A fitted model's guesses for known or invented materials (not first-principles results):

1. Na₂BaSiO₄ (P2₁3, no. 198): ML-r2SCAN predicted band gap 4.6 eV
2. monolayer PtTe2 on Y(0001): ML-r²SCAN+rVV10 with HSE06 band edges (remark: this method failed a lab check) n-type barrier height 1.0 eV
3. Tl2ScInS4 (P-3m1), (10-10) surface, from the bulk band edges: ML-r²SCAN+rVV10 ionisation energy 5.1 eV
4. Na₂Ca₆Si₄O₁₅ (P2/c, no. 13), point defect Na_Ca: ML-DD-RSH-CAM (remark: further charges may be stable) transition level ε(0/−1) measured from the VBM 2.3 eV
5. junction between YLuO₃ and PbSnO₃ grown on GdScO₃(001): an ML model of a dielectric-dependent hybrid with spin–orbit coupling (remark: this method failed a lab check) electron barrier from YLuO₃ into PbSnO₃ -3.2 eV
6. rubidium copper selenide RbCu₃Se₂ (R3̄m, no. 166), point defect V_Rb⁰, Rb-rich limit: ML-r2SCAN ΔEf 2.3 eV
7. SrCuAs(112̄0) (P6₃/mmc)/SrTiO₃(100) (Pm3̄m) heterostructure: ML-r²SCAN+rVV10 with HSE06 band edges hole barrier from SrCuAs into SrTiO₃ 3.5 eV
8. CaGeO3 (I41/a), (112) surface: ML-RPBE RPBE-calculated adsorption energy E_ads for CO -0.5 eV
9. 1L BiOCl/ZrSiTe: ML-r²SCAN+rVV10 unrelaxed work of adhesion 0.2 J/m^2
10. Sr2SiS4 (I4/mmm), interstitial H: an ML model of the study of a defect (r²SCAN, against HSE06's band edges) (remark: further charges may be stable) ΔEf of the defect at midgap under optimal growth conditions for its formation 1.1 eV
11. Sc₄Al₂V₃Ga₃B₈N₂ (P4/nmm, no. 129): ML-r2SCAN ωp 2.7 eV
12. CuSeO₃ (P2₁/m, no. 11), point defect Hᵢ: ML-HSE06 (remark: further charges may be stable) transition level ε(+1/0) measured from the VBM 2.0 eV
13. 1L MoSSe (S side down)/ZrSiTe: ML-r²SCAN+rVV10 with HSE06 band edges (remark: this method failed a lab check) n-type barrier height 0.6 eV
14. amorphous Ba₂₁Ga₁₉Se₆₀: ML-r²SCAN+rVV10 (remark: a learned potential made the glass) Young's modulus 27 GPa
15. C14H7NaO8 (P-1): ML-r²SCAN+rVV10 E_f -0.6 eV atom⁻¹
16. manganese palladium niobium oxide MnPdNbO₆ (Pc, no. 7): ML-r²SCAN+U predicted band gap 0.4 eV
17. NdN(100) (Fm3̄m)/MoS₂(0001) (R3m) heterostructure: ML-r²SCAN+rVV10 with HSE06 band edges (remark: 4f levels left out) hole barrier from NdN into MoS₂ 0.8 eV
18. crystalline Ba₃NbN₄/a-HfO₂ interface: ML-r2SCAN (remark: a learned potential made the glass; this method failed a lab check) EWF 3.6 eV
19. La4Ga7SiPt4 (P4mm): ML-r2SCAN shear modulus G 36 GPa
20. Ti₃Zr/a-HfO₂ interface: ML-r2SCAN (remark: a learned potential made the glass; this method failed a lab check) EWF 3.6 eV
21. ScPt3 on GaP(001): ML-r²SCAN with HSE06 band edges (remark: this method failed a lab check) n-type barrier height 1.0 eV
22. C₁₄H₁₂N₂O₄S (P2₁, no. 4): ML-HSE06 predicted band gap 3.8 eV
23. β-Gd₂B₄O₉: ML-r2SCAN shear modulus G 92 GPa
24. amorphous (Nb₂O₅)₀.₃₇₆(HfO₂)₀.₄₀₆(Ta₂O₅)₀.₁₂₈(TiO₂)₀.₀₉: ML-r²SCAN+rVV10 (remark: a learned potential made the glass) Young's modulus 88 GPa
25. amorphous Bi40Ta37Nb23 oxide: ML-r²SCAN with HSE06's shift (remark: a learned potential made the glass; this method failed a lab check) predicted Tauc-plot optical bandgap 4.0 eV
26. cesium tantalum molybdenum oxide Cs₈TaMo₃O₁₆ (P1̄, no. 2): ML-r²SCAN+U+rVV10 E_f -2.2 eV atom⁻¹
27. amorphous Sn37Ge12Te51: ML-r²SCAN+rVV10 (remark: a learned potential made the glass) formation energy E_f -0.1 eV atom⁻¹
28. intermetallic Mg₈Al₄SnPd₄ (I4/mmm, no. 139): ML-r2SCAN predicted band gap 0.0 eV
29. amorphous Sc₀.₄₆La₀.₂₈Si₀.₂₆O₁.₁₂₆N₀.₃₃₆: ML-r2SCAN (remark: a learned potential made the glass) energy of formation -3.0 eV atom⁻¹
30. antifluorite-structured Li₂O(111)/Pd(111) interface: ML-r²SCAN+rVV10 with HSE06 band edges n-type barrier height 5.2 eV
31. Fe4CoBi2 (I4/mcm): ML-r²SCAN+rVV10 E_f 0.2 eV atom⁻¹
32. ZrPd2Ga (Pnma), Ga and Pd on each other's sites, charge: 0: ML-r2SCAN E_f (close antisite pair) 1.2 eV